{"compound": "lithium zirconium nitride", "space_group": "I4/mmm, #139", "system": "evaluated at temperature T = 300 K", "method": "ML-r²SCAN", "percentage of lattice thermal conductivity from wave-like tunnelling": 2.3}
{"compound": "F18GeMn3Sn2", "space_group": "Cm, #8", "system": "evaluated at temperature T = 300 K", "method": "ML-r²SCAN+U", "percentage of lattice thermal conductivity from wave-like tunnelling": 33.9}